However they are worded, all statements below give machine-learned estimates of the named method's results, not calculations or measurements. Some random noise has been added.

For one Mn atom in an interstitial position at the plane of contact between PdAs2 (relaxed from COD 9012346) and Si(100) (remark: an idealized interface), the ML-r2SCAN best-site segregation energy is -1.67 eV.
Using ML-r2SCAN, we find that the segregation energy per atom (most stable interface position minus a position inside the semiconductor) for a single Mn interstitial at the interface of BaSi6 on Si(100) (remark: an idealized interface) is about -0.60 eV.
Next is Se substituting for Si at the buried interface of Hf4CuSi4-covered Si(110) (remark: an idealized interface), where ML-r2SCAN puts the segregation energy (final minus initial energy as the dopant leaves the semiconductor interior for the best interface site) at about -3.24 eV.
Turning to one As atom in place of a host Ge atom in the interfacial region of C49-TiSi2/Ge(100) (remark: an idealized interface), the ML-r2SCAN dopant segregation energy (positive if the dopant prefers the semiconductor interior to every interface site) amounts to about -1.4 eV.
Method: ML-r2SCAN; property: segregation energy per dopant atom; structure: the Sn-on-Si substitution at the interface between NbGe2 and Si(110) (remark: an idealized interface); value: -0.2 eV.
System: a single Nb interstitial at the interface between NbO and Ge(111) (remark: an idealized interface); functional: ML-r2SCAN; minimum segregation energy (interface minus semiconductor interior, at the most favourable site): -4.1 eV.
For the interfacial segregation energy (energy at the preferred interface site, taking the semiconductor interior as zero) for the Sn-on-Si substitution sitting between the YSb (rock salt) film and the SiGe(110) surface (remark: an idealized interface), the ML-r2SCAN value is -0.8 eV.
In the ML-r2SCAN description of YGa2 on SiGe(100) with the S_Si substitutional defect at the interface (remark: an idealized interface), the segregation energy (negative when the best interface site is more stable than a site inside the semiconductor) is about -2.7 eV.
In this work, the segregation energy for an interstitial Ru atom at the Ni3Sb/Si(100) interface (remark: an idealized interface) at the ML-r2SCAN level is -2.20 eV.
As for the H_i defect where Ni3Sb meets Si(111) (remark: an idealized interface), the bulk-to-interface transfer energy (dopant energy at the best interface site minus that in the semiconductor) with ML-r2SCAN comes out at -0.85 eV.
The segregation energy (final minus initial energy as the dopant leaves the semiconductor interior for the best interface site) for interstitial Nb at the buried interface of Hf2Cu-covered Si(110) (remark: an idealized interface), according to ML-r2SCAN, is -1.9 eV.
With the ML-r2SCAN functional, the dopant segregation energy for an interstitial Ag atom placed at the Sc-on-SiGe(100) interface (remark: an idealized interface) works out to -1.90 eV.
At the ML-r2SCAN level, the bulk-to-interface transfer energy (dopant energy at the best interface site minus that in the semiconductor) for the Hf interstitial at an interface site in the NbPtSi (relaxed from COD 1522281)/Ge(100) stack (remark: an idealized interface) is -4.06 eV.
For one Cu atom in an interstitial position at the boundary between Si(100) and a film of a-Zr0.6Tm0.4O1.54N0.17 (remark: an idealized interface; a learned potential made the glass), the segregation energy per dopant atom at the ML-r2SCAN level of theory is -1.92 eV.
The ML-r2SCAN value of the bulk-to-interface segregation energy for ScSi on Ge(110) with the Cr_i defect at the interface (remark: an idealized interface) is -2.5 eV.
The ML-r2SCAN best-site segregation energy for a single Cl interstitial in the interfacial region of Hf/Ge(110) (remark: an idealized interface) is about -3.3 eV.
